MnAlFeNi2Sn2 (No. 160) was studied in ML-r2SCAN, where its direction-averaged coefficient of linear thermal expansion (CLTE) at 300 K equals 13.9 ppm/°C.

A Si antisite on the Ba site in Ba2Si3O8 (No. 12) was studied in ML-HSE06 (remark: further charges may be stable), where its trap level Et − Ev (+/0) equals 3.47 eV.

Cs3Ti5O11(011) surface (No. 11) was studied in ML-RPBE, where its E_ads(C) from RPBE equals 3.95 eV.

Within ML-r2SCAN, a neutral vacant N site in Th2N2Se (No. 164) (N-rich growth conditions) is found to have an E_f of 4.02 eV.

The (103) surface of VIr3Al2 (P4/mmm) was studied in ML-RPBE, where its E_ads(H) from RPBE equals -0.73 eV.

CrVF8(011) surface (No. 3) (from the bulk band edges) was studied in ML-r2SCAN+U, where its ionization energy equals 9.57 eV.

Within ML-r2SCAN, Cs6Ga13Sn13As8 (No. 216) is found to have a G-modulus of 30.3 GPa.

Cu2In4Se7 (No. 5) (temperature: 300) was studied in ML-r2SCAN+rVV10, where its r2SCAN-BTE orientationally averaged lattice thermal conductivity at 300 K in the isotopically pure limit equals 4.0 W/m-K.